Learned estimates of DFT results for materials that may not exist (not simulated directly).

At the ML-r2SCAN meta-GGA level, Ca2SnPF3 (P1) (remark: without LO-TO splitting) shows a top optical phonon of 404 cm⁻¹.

According to ML-r2SCAN meta-GGA, the (001) facet of AlMnSi2 (Pmma, No. 51) has a surface energy of 1.47 J/m².

According to ML-r2SCAN meta-GGA, a single rhodium impurity atom in bcc Cr has a heat of solution from its element of 0.19 eV.

According to ML-HSE06 hybrid DFT, LaAg2BiO2S2 (P4mm) has an electronic permittivity of 7.18.

At the ML-r2SCAN+rVV10 with HSE06 band edges level, Pd(001) on AlN(10−10) (wurtzite structure) shows an electron barrier of 3.61 eV.

According to ML-RPBE, the (011) surface of La6Au2CO (P21/c) has an adsorption energy of N by RPBE of -2.01 eV.

At the ML-r2SCAN with HSE06 band edges level, the N_O defect in Zn3CaO4 (Cm, No. 8) (remark: further charges may be stable) shows a transition level above valence band (0/-1) of 1.75 eV.

According to ML-HSE06 hybrid DFT, the Zr_Cu defect in HgCu2SiTe2Se2 (C2, No. 5) (remark: further charges may be stable) has a transition level above valence band (+1/0) of 0.82 eV.

At the ML-r2SCAN+rVV10, from the Fermi surface level, Y3Zn2 (P63mc) shows a mean plasma frequency of 1.82 eV.

At the ML-r2SCAN with HSE06's shift level, non-crystalline Si27Ge24Te49 (remark: a learned potential made the glass; this method failed a lab check) shows an estimated Tauc gap of 0.77 eV.

According to ML-HSE06 hybrid DFT, MoMn3O6 (R-3, No. 148) has an estimated band gap of 1.50 eV.

At the ML-HSE06 hybrid DFT level, NbAuGdSe3 (P21) shows an energy of formation of -1.19 eV per atom.

According to ML-r2SCAN+U, TaNi2Na3O6 (C2/m, No. 12) (remark: without LO-TO splitting) has a top optical phonon of 671 cm⁻¹.

At the ML-HSE06 hybrid DFT level, AgGa8Ca3O16 (Cm, No. 8) shows an estimated band gap of 2.03 eV.

According to ML-r2SCAN+rVV10, cubic SnTe(100)/cubic InP(111)B, coincidence cell 2 (remark: this method failed a lab check) has a work of separation of 0.81 J/m².

At the ML-r2SCAN meta-GGA level, a PdCu/Si(110) Schottky contact, with Y segregated at the interface shows an interface energy of -1.26 J/m².

According to ML-r2SCAN meta-GGA, a-SiO2/(W,U)Ox/a-HfO2 (W:U = 75:25 in the interlayer) (remark: a learned potential made the glass; this method failed a lab check; the HfO2 is largely crystalline) has a threshold shift of -0.231 V.

At the ML-r2SCAN meta-GGA level, non-crystalline La0.57Si0.43O1.517N0.132 (remark: a learned potential made the glass) shows an estimated gap with tail states of 3.85 eV.

At the ML-r2SCAN meta-GGA level, PtBiO(PO4) (P-1) (remark: without LO-TO splitting) shows a top optical phonon of 1072 cm⁻¹.

At the ML-r2SCAN, quasi-harmonic to first order level, GdBaB4C2N2 (R-3, No. 148) shows a mean linear thermal expansion at 300 K by r2SCAN of 6.4 10⁻⁶/K.

At the ML-r2SCAN+rVV10 level, ZrNbSe (P4/nmm, No. 129) shows an energy of formation of -0.94 eV per atom.

At the ML-HSE06 hybrid DFT level, Cd(CH4N2O)2(OCN)2 (P-1, No. 2) shows an estimated band gap of 5.72 eV.

At the ML-HSE06 + spin-orbit coupling level, In0.125Al0.5625Ga0.3125N/In0.125Al0.375Ga0.5N on GaN(0001) (remark: this method failed a lab check) shows an electron barrier from the first layer into the second of -0.20 eV.

At the ML-r2SCAN with hybrid band edges level, a film of amorphous Y0.9Nb0.1O1.6 on 4H-SiC (remark: a learned potential made the glass; this method failed a lab check) shows an electron barrier of -0.11 eV.